Estimates, from a fitted model

For each compound: ML-estimated fundamental gap [eV]; ML-estimated compression modulus [GPa]; ML-estimated thermal conductivity [W/(m K)]; ML-estimated heat of formation [eV/atom]
SnMgS2: 1.78 47 1.77 -1.0
MgHfN2: 2.58 190 11.4 -1.7
Rb0.5K1.5La2Sb2S9: 2.18 28 0.87 -1.3
TiCu4S4: 1.47 74 1.78 -0.71
Zr0.3Hf0.7S2: 1.74 38 5.2 -1.8
Ga0.71In0.29As0.5Sb0.5: 0.56 63 5.2 -0.26
Bi0.07Sb1.93Se2.73S0.27: 1.12 31 0.70 -0.25
EuKSiSe4: 1.45 26 1.03 -1.3
Cd2GeS4: 2.67 44 1.84 -0.67
CsYCdS3: 3.25 30 1.16 -1.7
BiBa2SeCl5: 2.44 31 0.434 -2.0
Cu0.95Al1.05Se1.9 [I-42d]: 2.67 75 3.34 -0.79
Bi0.94Na0.06FeO3: 2.21 110 3.31 -1.5
CsNb2O7Sc: 3.84 78 1.31 -3.0
CaGa2GeS6: 3.18 43 1.25 -1.1
MnGe2H4O6: 3.96 53 2.15 -1.5
Eu3BS3O3: 1.79 90 2.56 -2.6
monoclinic Cr2InSe4Cl [C2/m, no. 12]: 1.06 49 1.49 -0.8
Ca2FeScAsO3: 0.63 100 2.75 -2.6
CaSn0.96Al0.04N2: 2.38 140 8.4 -0.68
MgSmRbSe3: 2.75 28 1.22 -1.8
SmCl0.97I0.03O: 4.75 80 2.61 -3.4
HfS0.93Se1.07: 1.49 37 5.8 -1.6
HgNaN: 0.72 49 3.80 0.10